Estimates, from a fitted model

Columns: ML-estimated C_11 [GPa]; ML-estimated thermal conductivity [W m⁻¹ K⁻¹]; ML-estimated Young modulus [GPa]; ML-estimated formation enthalpy [eV/atom]
I₀.₃Ru₀.₇S₁.₉₆, 205, 7.4, 151, -0.51
Dy2 O7 Zr2, 313, 1.94, 232, -3.83
Ca13Dy, 27.9, 63, 20.5, -0.02
Ga3 Rh5, 282, 16.9, 198, -0.56
Cd1 F3 Na1 (Pm3̄m), 119, 2.65, 57, -2.60
Ag1 Si1, 138, 23.0, 103, 0.09
C1 Ni2 O2 Yb1, 313, 7.0, 170, -1.46
Tm1.96La0.04O3 (Ia-3), 231, 8.0, 181, -3.93
Al1 Co1 Y1, 139, 10.1, 117, -0.44
Br6 Co4 S1, 46.2, 1.87, 23.5, -0.66
Mn1.72Zn2.28, 129, 16.1, 124, -0.10
Cu1 Ir1, 338, 49.8, 255, 0.07
CrFePd, 207, 23.1, 178, -0.04
Tm3Mg3In, 82, 16.3, 71, -0.29
La₀.₉₂Eu₀.₀₈, 39.1, 7.5, 34.9, -0.04
Co1 La1 Y4 (F4̄3m), 64, 0.90, 53, -0.15
F5 Na1 Sr2, 106, 2.88, 74, -3.89
As2 Ru2 Tb1, 238, 13.1, 167, -0.80
RbBaCl3, 42.3, 1.04, 23.4, -2.66
Al2 C1 Dy1 Ni2, 227, 21.4, 172, -0.60
Cl3 Cs1 Hg2 I4 Ni1, 28.0, 0.342, 17.2, -0.80
Mn1 Ta1 V1, 312, 18.7, 214, -0.15
Sr₀.₀₈Na₀.₉₂Cl, 48.5, 3.32, 34.3, -2.17
Ga6 O12 Se1, 191, 5.7, 173, -1.90
Cu2 Hf1 Si1 (Fm3̄m), 216, 23.4, 186, -0.46
V₃.₆Ge₀.₄, 271, 11.3, 202, -0.20
C4 Dy1 Pt4 (P4₂/nmc), 273, 12.6, 168, -0.10
O4 Sb1 Y1, 274, 5.6, 176, -2.70
Sm₀.₈₅Er₀.₁₅ (P6₃/mmc), 62, 7.5, 51, -0.04
Ce4 Ho2 O9, 216, 2.90, 146, -3.85
Bi₀.₆₄In₀.₁₆Pd₆.₃₂W₀.₈₈, 241, 14.1, 158, -0.16
ZrAl₂.₇Ga₀.₃, 211, 36.8, 195, -0.54